Surrogate-model predictions (not calculations):

We ran ML-HSE06+D3 on Mo3O8(SO4) [No. 4] and found that its formation energy per atom is -1.71 eV/atom.
We ran ML-r²SCAN with HSE06's shift on amorphous Lu29.9Sn8.4O61.7 (remark: a learned potential made the glass; this method failed a lab check) and found that its predicted optical band gap (Tauc) is 3.98 eV.
We ran ML-r²SCAN+rVV10 with HSE06 band edges on P4/mmm TiAl(001) on I4/mcm TlInSe2(110) (remark: this method failed a lab check) and found that its φBn is -0.12 eV.
When cubic CoSi(100) deposited on SiC(100) [F-43m] is calculated with ML-r²SCAN+rVV10 with HSE06 band edges (remark: this method failed a lab check), the φBn is 0.67 eV.
When S on As's site in SiAs4S8 [F-43m] is calculated with ML-r²SCAN+rVV10 with HSE06 band edges (remark: further charges may be stable), the ε(0/−1) − Ev is 0.82 eV.
When hexagonal Be(0001) deposited on tetragonal AlInP2(112) [zincblende (110)] is calculated with ML-r²SCAN+rVV10 with HSE06 band edges (remark: this method failed a lab check), the φBn is 0.64 eV.
When the (10-2) surface of CsVSe2 [C2/c] is calculated with ML-r²SCAN+rVV10, the E_surf is 0.24 J/m2.
We ran ML-r²SCAN on a learned potential's paths on V(Te) migration in In7Bi4Te4 [No. 12] (path: the easiest) and found that its migration energy is 1.70 eV.
When CdBeTe2 [No. 122] (temperature: 300) is calculated with ML-r²SCAN+rVV10, the average LTC at 300 K excluding isotope scattering, from r2SCAN Boltzmann transport calculations is 6.9 W m-1 K-1.
We ran ML-r2SCAN on GaZr4Se8 [R-3m] and found that its shear modulus μ is 21.1 GPa.
We ran ML-r²SCAN and r²SCAN+rVV10 on RbAuCl3 [No. 139] and found that its static dielectric constant κ is 15.4.
We ran ML-HSEsol on Bi2Mg7Be16Te23 [P1] and found that its formation energy per atom is -0.54 eV/atom.